Estimates from a network trained on simulations for materials that may not exist (not calculations):

We ran ML-r²SCAN+rVV10 on monolayer MoSSe (Se side down) on an Al(111) electrode and found that its ideal work of separation (unrelaxed) is 0.41 J/m².
When Na4Mn2H3IBrCl3 (No. 14) is calculated with ML-r²SCAN+U+rVV10 (remark: without LO-TO splitting), the maximum zone-center phonon frequency (no LO-TO splitting) is 1416 cm^-1.
When antisite Se on the Be sublattice (SeBe) in Be3TeSe2 (No. 43) (in the growth that favours it most) is calculated with ML-r²SCAN+rVV10 with HSE06 band edges (remark: further charges may be stable), the defect formation enthalpy with the Fermi energy at midgap is 3.27 eV.
When face-centered cubic Ag(100)/orthorhombic SrGa2Te4(010) is calculated with ML-r²SCAN+rVV10 with HSE06 band edges (remark: this method failed a lab check), the electron barrier height is -0.05 eV.
When the (10-10) surface of Y5In4 (No. 193) is calculated with an ML model of the study of adsorption in HSE06+D4 (starting from r²SCAN's structures), the HSE06+D4 adsorption energy of hydrogen is -1.31 eV.
When a neutral Sc monovacancy (VSc) in Sc4Cu3In (No. 166) (Sc-rich) is calculated with ML-r2SCAN, the formation energy is 1.70 eV.
When a cubic TiN(100)/fcc Cu(100) junction, coincidence cell 3 is calculated with ML-r²SCAN+rVV10 (remark: this method failed a lab check), the work of separation is 1.77 J/m².
When Rb3Sc3TiBS10 (R-3m) is calculated with ML-HSE06, the estimated E_gap is 0.00 eV.
When antisite Mg on the Ca sublattice (MgCa) in Ca2MgSi2O7 (No. 15) is calculated with ML-r²SCAN with HSE06 band edges (remark: further charges may be stable), the trap level Et − Ev (+/0) is 1.08 eV.
When the (11-22) surface of Hf4V3 (No. 191) is calculated with ML-r2SCAN, the γ_surf is 1.99 J/m².
We ran ML-r2SCAN on HfNb3Ga2N2 (No. 156) and found that its E_f is -0.94 eV/atom.
We ran ML-r²SCAN+rVV10 on Sn2MnZrS5 (No. 36) and found that its effective mass of electrons is 0.87 m0.